Q: What does ML-HSE06 hybrid DFT give for Sb-site Zr in potassium antimonide KSb in P21/c (remark: further charges may be stable)?
A: The E(0/+1) - E_VBM is 0.46 eV.

Q: What does ML-HSE06 hybrid DFT give for the (210) surface of IrSbSe in P213 (from the bulk band edges)?
A: The ionization potential (IP) is 5.62 eV.

Task: estimate the ML-r2SCAN meta-GGA result for Li and Cr on each other's sites in lithium chromium sulfide LiCr2S4 in Fd-3m (charge: 0).
Answer: ΔE for site exchange of a nearby atom pair 1.05 eV

Q: What does ML-r²SCAN+rVV10 with HSE06 band edges give for Pnma TaVO5(100) on R-3m GeSb2Te4(0001)?
A: The valence band offset of TaVO5 with respect to GeSb2Te4 is -3.62 eV.